Machine-learning estimates, not calculations

formula; theory; remark; interface separation energy [J/m^2]
Pm-3m SrHg(100)/R-3 La₄Ti₃O₁₂(0001) junction; estimated r2SCAN+rVV10; this method failed a lab check: work of separation; 1.18
Pm-3m BaNbO₃(100)/P-3m1 La₂O₃(0001) junction; estimated r2SCAN+rVV10; this method failed a lab check: work of separation; 1.34